Q: What does ML-HSE06 give for ZrSn2Pb6SO12 (space group No. 5)?
A: The predicted band gap is 2.6 eV.

Q: What does ML-HSE06 give for K5GaSe4 (space group No. 61)?
A: The predicted band gap is 2.9 eV.

Q: What does ML-HSE06 give for RbPtON (space group No. 46)?
A: The predicted band gap is 1.9 eV.

Task: estimate the ML-HSE06 result for MgCdO2 (space group Pna21).
Answer: predicted band gap 2.8 eV

Q: What does ML-HSE06 give for AgGe2IrBr4F6 (space group No. 147)?
A: The predicted band gap is 3.3 eV.

Q: What does ML-HSE06 give for CoGa(BS3)2 (space group No. 148)?
A: The predicted band gap is 1.7 eV.

Q: What does ML-HSEsol give for ScHgAl (space group No. 216)?
A: The predicted band gap is 0.3 eV.

Q: What does ML-HSEsol give for Cu16Zn7SnGe8Te32 (space group No. 81)?
A: The predicted band gap is 0.5 eV.

Q: What does ML-HSE06 give for Sr3SbN (space group No. 63)?
A: The predicted band gap is 0.9 eV.

Q: What does ML-HSE06 give for W7Sb(P2O7)8 (space group No. 2)?
A: The predicted band gap is 1.1 eV.

Q: What does ML-HSE06 give for Ac3ScS6 (space group No. 206)?
A: The predicted band gap is 3.0 eV.

Task: estimate the ML-HSEsol result for SnTe3O8 (space group No. 206).
Answer: predicted band gap 4.7 eV

Task: estimate the ML-HSE06 result for Ge24RhPb5O36 (space group No. 147).
Answer: predicted band gap 2.0 eV

Task: estimate the ML-HSE06 result for hafnium monocarbide (space group No. 225).
Answer: predicted band gap 0.0 eV

Task: estimate the ML-HSE06 result for C8H9CuN5O3Fe (space group No. 2).
Answer: predicted band gap 3.4 eV

Q: What does ML-HSE06 give for InAl2Sb3 (space group No. 44)?
A: The predicted band gap is 1.5 eV.

Task: estimate the ML-HSE06 result for titanium niobium oxide (space group No. 15).
Answer: predicted band gap 3.8 eV

Task: estimate the ML-HSE06 result for CaZrSi2O6 (space group No. 149).
Answer: predicted band gap 4.2 eV

Q: What does ML-HSE06 give for LiBr2Cl (space group No. 62)?
A: The predicted band gap is 2.8 eV.

Q: What does ML-HSE06 give for C26H20O4 (space group No. 2)?
A: The predicted band gap is 3.3 eV.

Q: What does ML-HSE06 give for RaCa(CO3)2 (space group No. 150)?
A: The predicted band gap is 6.1 eV.

Task: estimate the ML-HSE06 result for CsNaHfTe3 (space group No. 2).
Answer: predicted band gap 1.5 eV

Q: What does ML-HSE06 give for NaBa3AsS3Br4 (space group No. 4)?
A: The predicted band gap is 3.6 eV.

Task: estimate the ML-HSE06 result for Cs3Ga5As14 (space group No. 195).
Answer: predicted band gap 1.4 eV

Task: estimate the ML-HSE06 result for La4Mg9AlGaPd9 (space group No. 65).
Answer: predicted band gap 0.0 eV

Q: What does ML-HSE06 give for K2Bi2Al2O7 (space group P-3m1)?
A: The predicted band gap is 4.5 eV.

Task: estimate the ML-HSE06 result for KBe14P7AuI10 (space group No. 33).
Answer: predicted band gap 0.9 eV

Task: estimate the ML-HSE06 result for TmHBr2 (space group P63/mmc) (remark: 4f levels left out).
Answer: predicted band gap 4.8 eV

Task: estimate the ML-HSE06 result for Li2MgTi3O8 (space group No. 212).
Answer: predicted band gap 5.0 eV

Q: What does ML-HSE06 give for ZnFe2NbON3 (space group No. 8)?
A: The predicted band gap is 1.4 eV.

Task: estimate the ML-HSE06 result for Y5ZrNbO12 (space group No. 1).
Answer: predicted band gap 4.8 eV

Q: What does ML-HSE06 give for TlBiF6 (space group No. 206)?
A: The predicted band gap is 3.8 eV.